ML estimates for known or invented materials:

an ML model of the study of adsorption in HSE06+D4 (starting from r2SCAN's structures) run on LuCuSe2(201) surface [C2/m, no. 12] finished: H2O adsorption energy (HSE06+D4) = -1.0 eV
ML-r2SCAN+rVV10 run on SrS(100)/InF3(10-11), lattice match 2 (remark: this method failed a lab check) finished: interface separation energy = 1.1 J m⁻²
ML-r²SCAN run on Y4Ti2Zn13Fe6Ni [P4/mmm, no. 123] finished: bulk modulus B = 97 GPa
an ML model of the study of adsorption in HSE06 (starting from r2SCAN's structures) run on Ca2Ir3Se8(001) surface [C2/m, no. 12] finished: E_ads(S) from HSE06 = 0.0 eV
ML-r²SCAN run on Bi3NaTc2O12 [C2/c, no. 15] finished: hole eff. mass = 3 m₀
ML-r2SCAN+rVV10 run on amorphous Si0.51Zr0.49O2 (remark: a learned potential made the glass) finished: Young's modulus = 87 GPa
ML-r²SCAN run on YGe in contact with AlN(000-1) finished: interface energy per unit area = 1.8 J m⁻²
ML-r2SCAN+U+rVV10 run on SnNa2O3 [Pmmn, no. 59] finished: bulk modulus B = 84 GPa
ML-HSE run on Mg3ZnS4(110) surface [P-43m, no. 215], from the bulk band edges finished: IP = 7.1 eV
ML-r2SCAN+rVV10 run on calcium zirconium sulfide [Pnma, no. 62] finished: shear modulus G = 42 GPa
ML-r2SCAN+U run on Ba2BCr2TaO8 [P4/mmm, no. 123] finished: electron band mass = 0.7 m₀
ML-r2SCAN+rVV10 with HSE06 band edges run on InOF(011) with a MgBr2(0001) overlayer finished: valence-band edge of the film above that of the substrate = 0.0 eV
an ML model of a dielectric-dependent hybrid+SOC run on β-Al0.5In0.25Ga1.25O3/β-AlGaO3, strained to β-Al0.75Ga1.25O3 (−201) (remark: this method failed a lab check) finished: valence-band edge of the first layer above that of the second layer = 0.4 eV
ML-r²SCAN run on RuAu2C5 [I4/mmm, no. 139] finished: bulk modulus B = 155 GPa
ML-r²SCAN run on Sc30CoNi21Ru7Pt [Im-3m, no. 229] finished: formation energy = -0.5 eV per atom
ML-r2SCAN+rVV10 with HSE06 band edges run on Si(111) with an YP(100) overlayer (remark: this method failed a lab check) finished: n-type Schottky barrier height = 0.5 eV